# Learned estimates of DFT results for possibly hypothetical materials

## P63/mmc Pm(0001) on Fm-3m Na2Se(110), fit 3
ML-r2SCAN+rVV10 results
remark: this method failed a lab check
work of interfacial separation: 0.90 J m-2

## monoclinic XeF4(10-2) on top of tetragonal Si3Ge(112) [diamond structure (110)]
ML-r2SCAN+rVV10 results
remark: this method failed a lab check
work of interfacial separation: 4.57 J m-2

## loellingite FeAs2(010) on top of orthorhombic Ca3VN3(100)
ML-r2SCAN+rVV10 results
remark: this method failed a lab check
work of interfacial separation: 0.94 J m-2

## cubic PtSn2(111) on top of hexagonal Ti3Se4(10-10)
ML-r2SCAN+rVV10 results
remark: this method failed a lab check
work of interfacial separation: 1.15 J m-2

## cubic ScAl3(100) on top of cubic Sc2O3(100)
ML-r2SCAN+rVV10 results
remark: this method failed a lab check
work of interfacial separation: 1.50 J m-2

## rhombohedral RbTmS2(10-14) on top of monoclinic Pt5Se4(001)
ML-r2SCAN+rVV10 results
remark: this method failed a lab check
work of interfacial separation: 0.71 J m-2

## R-3m Bi4Te3(10-14) on P63/m Si3N4(10-10)
ML-r2SCAN+rVV10 results
remark: this method failed a lab check
work of interfacial separation: 1.38 J m-2

## P-3m1 ZrS2(0001) on Cmcm DyCl3(010), fit 2
ML-r2SCAN+rVV10 results
remark: this method failed a lab check
work of interfacial separation: 0.19 J m-2